Values estimated by a neural network for possibly hypothetical materials

amorphous Al48Sb42Sc10 oxynitride with 30% N | an ML model of a learned potential | density: 4.34 g/cm³
amorphous MgAlTiGeOx (Mg:Al:Ti:Ge = 54:34:6:6) | an ML model of a learned potential | density: 3.07 g/cm³
Mg–Ga–Si–Sb glass (43 at.% Mg, 27 at.% Ga, 15 at.% Si and 15 at.% Sb) | an ML model of a learned potential | density: 4.05 g/cm³
amorphous Si-Al-O-N (cation ratio Si:Al = 86:14, N/(N+O) = 0.23) | an ML model of a learned potential | density: 2.51 g/cm³
amorphous SiScOx (Si:Sc = 67:33) | an ML model of a learned potential | density: 2.61 g/cm³
amorphous AlSiTaOx (Al:Si:Ta = 43:41:16) | an ML model of a learned potential | density: 3.33 g/cm³
amorphous Sb55La25Mg20 oxide | an ML model of a learned potential | density: 4.90 g/cm³
amorphous Si–As–Se (7 at.% Si, 41 at.% As and 52 at.% Se) | an ML model of a learned potential | density: 4.00 g/cm³
amorphous Sb11Si4Se41Te44 | an ML model of a learned potential | density: 5.12 g/cm³
amorphous Ga–Ge–Se (36 at.% Ga, 27 at.% Ge and 37 at.% Se) | an ML model of a learned potential | density: 4.71 g/cm³
amorphous Ga–Si–As–Te–Se (7 at.% Ga, 7 at.% Si, 25 at.% As, 47 at.% Te and 14 at.% Se) | an ML model of a learned potential | density: 4.91 g/cm³
amorphous AlTiOx (Al:Ti = 83:17) | an ML model of a learned potential | density: 3.20 g/cm³
amorphous As18Ge6Si7S69 | an ML model of a learned potential | density: 2.38 g/cm³
amorphous Mg38Si23Ta22Al17 oxide | an ML model of a learned potential | density: 4.25 g/cm³
amorphous Ge–As–Te–Se (12 at.% Ge, 10 at.% As, 64 at.% Te and 14 at.% Se) | an ML model of a learned potential | density: 5.22 g/cm³
amorphous Si-Y-Sr-O-N (cation ratio Si:Y:Sr = 59:26:15, N/(N+O) = 0.05) | an ML model of a learned potential | density: 3.47 g/cm³
amorphous SiYOx (Si:Y = 79:21) | an ML model of a learned potential | density: 2.77 g/cm³
amorphous La46Sb40Al14 oxynitride with 21% N | an ML model of a learned potential | density: 5.39 g/cm³
amorphous SiSrTaOx (Si:Sr:Ta = 52:36:12) | an ML model of a learned potential | density: 3.90 g/cm³
amorphous Si–S (63 at.% Si and 37 at.% S) | an ML model of a learned potential | density: 2.51 g/cm³
amorphous Sr-Si-Y-O-N (cation ratio Sr:Si:Y = 54:32:14, N/(N+O) = 0.39) | an ML model of a learned potential | density: 4.12 g/cm³
amorphous Sr–Te (19 at.% Sr and 81 at.% Te) | an ML model of a learned potential | density: 5.51 g/cm³
amorphous Si16Ge11Te30Ga43 | an ML model of a learned potential | density: 4.84 g/cm³
amorphous SiYTiOx (Si:Y:Ti = 44:40:16) | an ML model of a learned potential | density: 3.76 g/cm³